Estimates, from a fitted model

Columns: ML-estimated direct gap [electron-volts]; ML-estimated highest zone-centre phonon frequency [cm⁻¹]; ML-estimated enthalpy of formation [eV/at.]; ML-estimated fundamental band gap [electron volts]; ML-estimated thermal conductivity [W m⁻¹ K⁻¹]
ZnIn2FeTe5 | 0.94 210 -0.37 1.0 1.55
Al2 Co1 Se4 | 1.75 400 -0.87 2.1 3.33
PSeO5 | 4.63 1200 -1.54 4.4 4.10
Cs2AgBiBr3.82I2.18 | 2.38 170 -1.16 2.2 0.307
GeS0.76Se0.24 | 1.48 310 -0.34 1.5 1.47
Ca1 O8 Re2 | 4.74 1000 -2.03 4.1 2.47
Ag3 Nb1 Pr1 S10 Y3 | 1.83 380 -1.57 1.8 0.74
Eu3Sn2Tl2S8 (I-43d) | 1.87 320 -1.29 1.6 0.94
K2 Nb4 O11 | 4.01 970 -2.79 3.6 2.17
Cu0.7Cr0.3WO4 | 1.60 940 -1.93 1.9 2.61
Au3 Ho3 P8 | 0.87 390 -0.77 0.66 2.34
Ge0.12Sn0.88S (Pnma, #62) | 1.30 310 -0.49 1.2 0.89
bismuth selenochloride | 1.74 230 -0.67 1.5 0.98
Ga2 Mn2 Se5 (P-3m1, #164) | 1.26 300 -0.77 1.9 2.81
RbBaAsS4 | 3.04 450 -1.22 2.9 0.99
Ca2BiTaO6 | 3.85 790 -2.77 3.1 1.39
Ge3 In6 Na2 Te14 | 1.20 230 -0.40 1.2 0.63
As1 O4 V1 | 2.37 950 -1.93 1.8 3.31
Hg2 Mg1 O3 | 2.96 680 -1.30 2.6 3.75
Ag2S0.08Te0.92 | 0.51 210 -0.11 0.26 0.249
Bi2 Cl10 Mn3 Na2 Te2 | 2.62 260 -1.25 2.2 0.64
Na2NiC2 | 1.50 1700 0.05 1.5 4.67
Li3 S4 V1 | 2.61 520 -1.20 2.2 3.16
Au4 Cd4 Ge5 Mg6 S22 | 2.88 420 -0.79 2.5 0.83
Mn2 O15 Pb1 Sc2 Si4 | 3.69 1100 -2.96 3.4 2.53
Ca1 P2 | 1.56 450 -0.87 1.4 2.90
Pr2CSe0.2S1.8N2 | 3.09 1600 -1.55 2.8 2.39
(TiK3SiK3)3Bi2Cl9 | 1.36 350 -1.21 1.0 0.70
Ba1 Cu3 O12 S4 | 3.12 1100 -1.52 3.2 1.30
Rb2PtBr2 | 2.03 200 -1.32 1.7 0.69
In0.02IrSb1.98 | 0.75 240 -0.39 0.69 9.3
Ba0.35Sr0.65TiO3 | 3.74 660 -3.45 3.4 4.33